Machine-learning estimates, not calculations

bulk 2H-MoS2, tantalum at a molybdenum site paired with titanium substituting for molybdenum / estimated HSE06 / fixed-charge binding energy (q = -1): -0.04 eV
zinc-blende CdTe (space group F-43m), interstitial Mn atom in the first coordination shell of Ti occupying one Cd site / ML-predicted HSE06 (remark: shallow levels aren't counted) / location of ε(+2/+1) above the valence band edge: 0.42 eV
monoclinic HfO2, Sn_Hf-N_i pair / ML-predicted HSE06 / energy gain upon Sn_Hf(0) + N_i(+1) → Sn_Hf–N_i(+1): 0.26 eV
α-quartz GeO2 (space group P3121), N substituting for O next to Ti at a Ge site / ML-HSE06 / binding energy in the neutral charge state: -0.24 eV
germanium, N on Ge's site next to Te on Ge's site / estimated HSE06 / binding energy of the complex formed via N_Ge(-1) + Te_Ge(+2) → N_Ge–Te_Ge(+1): 1.77 eV
bixbyite In2O3, I on O's site next to I on O's site / ML-predicted HSE06 / binding energy in the neutral charge state: -0.15 eV
Y2O3 (space group Ia-3), Ga on interstitial sites with charge -1, bixbyite / surrogate r2SCAN / migration barrier: 0.99 eV
4H-SiC, complex of B at a C site and Cd on the Si site / surrogate HSE06 (remark: shallow levels aren't counted) / location of ε(-2/-3) above the valence band edge: 2.92 eV